{"compound": "Au2Pd5V", "space_group": "I4/mmm, tetragonal", "method": "ML-r2SCAN", "log-log slope of magnetic moment versus volume": 1.40}
{"compound": "RhNb6Sb", "space_group": "Cmc21, orthorhombic", "method": "ML-r2SCAN", "550 nm reflectance [%]": 62.3}